Calculated results with some random noise added

* α-Al2O3, nearest-neighbour configuration of a single Al vacancy and the La-on-Al substitution: approximate HSE06 (remark: La_Al–v_Al(-3) may not be converged; La_Al–v_Al can rearrange into a lower defect) position of the -1/-3 level above the VBM 2.66 eV